These calculated values have been blurred a little, so none is exact

compound & symmetry & case & theory & binding energy Eb (positive means attraction) for (Al_Hf-Zr_Hf) (q = -1) from Al_Hf (q = -1) + Zr_Hf (q = 0) [eV] \\
\hline
monoclinic HfO2 & P21/c & Al on Hf's site next to Zr on Hf's site & approximate hybrid DFT (HSE06) & -0.3 \\